crystal & space group & case & method & heat of solution from its element [eV] \\
\hline
Ag & Fm-3m & dilute Al solute & ML-r2SCAN meta-GGA & -0.2 \\
Ta & Im-3m & dilute Ru solute & ML-r2SCAN meta-GGA & -1.3 \\